Estimated by a model fitted to DFT

compound  space group  system  functional  result
quartz (silicon dioxide)  P3221  complex formed by a lutetium-for-silicon substitution and an antimony-for-silicon substitution (Lu_Si–Sb_Si)  surrogate DFT-HSE06  pairing energy (energy released on pairing) for Lu_Si[−1] + Sb_Si[0] ⇌ (Lu_Si–Sb_Si)[−1] 0.28 eV
diamond cubic elemental silicon  -  complex formed by a substitutional arsenic atom and a substitutional palladium atom (As_Si–Pd_Si)  surrogate DFT-HSE06  pairing energy (energy released on pairing) for As_Si[+1] + Pd_Si[0] ⇌ (As_Si–Pd_Si)[+1] 0.46 eV
monoclinic hafnium dioxide  -  complex formed by a calcium-for-hafnium substitution and a manganese-for-hafnium substitution (Ca_Hf–Mn_Hf)  ML-predicted DFT-HSE06  pairing energy (energy released on pairing) for Ca_Hf[0] + Mn_Hf[+2] ⇌ (Ca_Hf–Mn_Hf)[+2] 0.5 eV
tetragonal strontium titanium oxide  -  complex formed by a carbon-for-strontium substitution and a zirconium-for-strontium substitution (C_Sr–Zr_Sr)  ML-estimated DFT-HSE06  pairing energy (energy released on pairing) for C_Sr[−2] + Zr_Sr[+1] ⇌ (C_Sr–Zr_Sr)[−1] 0.63 eV